{"compound": "Ni3Ge2Si2", "space_group": "R3m", "method": "ML-r²SCAN", "Young's modulus [GPa]": 131}
{"compound": "CoAl7", "space_group": "No. 225", "method": "ML-r²SCAN", "states at Fermi level with spin-orbit coupling [per eV per atom]": 0.377}
{"compound": "Ba4TaP4", "space_group": "No. 137", "method": "ML-r2SCAN+rVV10", "absorption of a small sphere in water (700 to 1350 nm) [μm²/μm³]": 3.31}
{"compound": "HgZnS2", "space_group": "No. 31", "method": "ML-r2SCAN+rVV10", "predicted gap slope with log volume [eV]": -2.02}